# ML estimates for possibly hypothetical materials (not first-principles results)

Crystal  Method  Interface dipole (ID) [eV]
CuGaS2(110) on top of K3Sb(10-11)  ML-r2SCAN+rVV10  2.50